Surrogate-model predictions

{"compound": "HfSiO4", "space_group": "I41/amd", "system": "Y on Hf's site next to interstitial Co", "method": "surrogate HSE06", "pair binding energy (Y_Hf(-1) + Co_i(+2) → Y_Hf–Co_i(+1)) [eV]": 0.98}